Q: What does ML-r²SCAN+rVV10 with HSE06 band edges give for Fm-3m PbS(100) on R-3m LiRhO2(10-14)?
A: The valence band step from the substrate to the film is 0.74 eV.

Task: estimate the ML-r²SCAN+rVV10 result for GaY5Te5 (space group C2/m).
Answer: bulk modulus 49.7 GPa

Q: What does an ML model of the study of adsorption in HSE06 (starting from r²SCAN's structures) give for a (0001)-oriented Ni2Be3Li surface (space group R-3m)?
A: The HSE06 adsorption energy of C is 2.62 eV.

Q: What does ML-r²SCAN+rVV10 with HSE06 band edges give for the zircon-type YVO4(100)–Cd(0001) interface?
A: The electron Schottky barrier is 0.25 eV.

Q: What does ML-r²SCAN+rVV10 give for the PtTe/ML MoSSe (S side down) contact?
A: The work of adhesion W_adh for rigid separation is 0.34 J m-2.

Q: What does ML-r2SCAN meta-GGA give for BiNaSiO5 (space group C2/c)?
A: The estimated bandgap is 1.74 eV.

Q: What does ML-r²SCAN+rVV10 give for a neutral Ge vacancy in GeTe (space group Pnma) (Ge-rich)?
A: The E_f is 0.48 eV.

Q: What does ML-r²SCAN with hybrid band edges give for amorphous Ti0.9Al0.1O1.95 on monolayer MoSe2 (remark: a learned potential made the glass; this method failed a lab check)?
A: The electron barrier height is 0.05 eV.

Task: estimate the ML-r2SCAN meta-GGA result for amorphous Hf85Ti13Mg2 oxide (remark: a learned potential made the glass).
Answer: dielectric constant κ (static) 20.1

Q: What does ML-HSE06+SOC give for the interface of AlP with InAs, (001) orientation, at the in-plane lattice constant of GaAs0.9375P0.0625 (remark: this method failed a lab check)?
A: The valence band step from the second layer to the first layer is -1.25 eV.

Task: estimate the ML model of a dielectric-dependent hybrid+SOC result for PbZr0.25Sn0.75O3/Ba0.5Pb0.5TiO3 on SrHf0.75Ti0.25O3(001) (remark: this method failed a lab check).
Answer: conduction band step from the first layer to the second layer -0.63 eV

Q: What does ML-r²SCAN+rVV10 with HSE06 band edges give for ZnSe(110) on a Pb2O3(100) substrate?
A: The valence band step from the substrate to the film is 0.81 eV.

Q: What does ML-r2SCAN meta-GGA give for amorphous Ti51Te26Zr23 oxide (remark: a learned potential made the glass)?
A: The dielectric constant κ (static) is 24.2.

Q: What does ML-r²SCAN+rVV10 give for a (20-21)-oriented Ni39Ba2Cs2Ge15 surface (space group P63/mmc)?
A: The γ_surf is 1.40 J m-2.

Task: estimate the ML-r²SCAN and r²SCAN+rVV10 result for Cs12Rb6Zn6Cd12Te22Au11 (space group P-1).
Answer: high-frequency dielectric constant 6.36

Task: estimate the ML-r2SCAN meta-GGA result for Rh2AgSe4 (space group Fd-3m).
Answer: estimated bandgap 0.00 eV

Q: What does ML-HSE06+SOC give for the interface of Ga0.75Al0.25Sb with Al0.8125Ga0.1875As0.75P0.25, (110) orientation, at the in-plane lattice constant of InP (remark: this method failed a lab check)?
A: The conduction band step from the first layer to the second layer is -0.11 eV.

Task: estimate the ML-r2SCAN meta-GGA result for Al0.72Ti0.28O1.64 glass (remark: a learned potential made the glass).
Answer: dielectric constant κ (static) 13.0

Q: What does ML-r²SCAN+rVV10 with HSE06 band edges give for I-42d AgInS2(110) on P63/mmc InGaO3(11-20)?
A: The valence band step from the substrate to the film is 2.01 eV.

Task: estimate the ML-r2SCAN meta-GGA result for a dilute Al dopant in Zr (space group P63/mmc).
Answer: enthalpy of solution from the pure element -0.83 eV

Q: What does ML-r²SCAN with HSE06 band edges give for the Nb3Ir/GaN(000-1) contact (remark: this method failed a lab check)?
A: The electron Schottky barrier is 0.92 eV.

Q: What does ML-r²SCAN+rVV10 give for Ti7Si (space group Im-3m)?
A: The estimated bandgap is 0.00 eV.

Q: What does ML-r²SCANh give for BeGe8Bi4SeO22 (space group C2/c)?
A: The high-frequency dielectric constant is 3.77.

Task: estimate the ML-r²SCAN+rVV10 result for GaTlCl4 (space group Pnma).
Answer: electron effective mass 1.21 mₑ